| crystal | symmetry | case | method | median lifetime of heat-carrying phonons [ps] |
|---|---|---|---|---|
| LiSr2ReO6 | Fm-3m, no. 225 | 300 K | ML-r²SCAN | 1.18 |
| CsYSe4 | P4/nbm, no. 125 | 300 K | ML-r2SCAN+rVV10 | 8.1 |
| Sr5Se4S | Immm | at 300 K | ML-r2SCAN+rVV10 | 17.9 |
| LaCo2F7 | P21 | at 300 K | ML-r2SCAN+U | 2.93 |
| Na16Mn7CuSb8 | P63/mmc, no. 194 | 300 K | ML-r²SCAN | 9.0 |
| Ca2InSbO6 | R3, no. 146 | 300 K | ML-r²SCAN | 12.3 |
| BaCa4S5 | Immm | at 300 K | ML-r2SCAN+rVV10 | 10.2 |
| Ca2Cu2BiF11 | Pnnm, no. 58 | 300 K | ML-r²SCAN | 3.67 |
| Y6SbAsO6 | P213, no. 198 | 300 K | ML-r²SCAN | 11.4 |
| K3PaNb2O9 | P-3m1, no. 164 | 300 K | ML-r²SCAN | 1.40 |
| BaMgSi2O6 | C2/c, no. 15 | 300 K | ML-r²SCAN | 7.1 |
| NiSc2O4 | Imma, no. 74 | 300 K | ML-r²SCAN | 23.6 |
| CoO(CO2)F | P4/nmm, no. 129 | 300 K | ML-r2SCAN+U | 3.46 |
| Bi3AlCrS7 | P21, no. 4 | 300 K | ML-r²SCAN | 15.0 |
| LaMo2O7F | P2/c, no. 13 | 300 K | ML-r²SCAN | 2.49 |
| MnP2O5 | Cmcm | at 300 K | ML-r2SCAN+U | 3.56 |
| antimony triiodide | R-3, no. 148 | 300 K | ML-r2SCAN+rVV10 | 7.6 |
| Sc6IrO12 | R-3, no. 148 | 300 K | ML-r²SCAN | 9.6 |
| CaIrF6 | P-31c, no. 163 | 300 K | ML-r2SCAN+U | 6.2 |
| rhenium trichloride | R-3m, no. 166 | 300 K | ML-r2SCAN+rVV10 | 17.2 |
| Sr3NP | P21/c, no. 14 | 300 K | ML-r2SCAN+rVV10 | 8.9 |
| neodymium dioxymonocyanamide | P-3m1, no. 164 | 300 K | ML-r²SCAN | 9.9 |
| Ba3Er4Sc3SbO12 | C2/m, no. 12 | 300 K | ML-r²SCAN | 10.6 |
| KNdGeTe4 | P21 | at 300 K | ML-r2SCAN+rVV10 | 10.0 |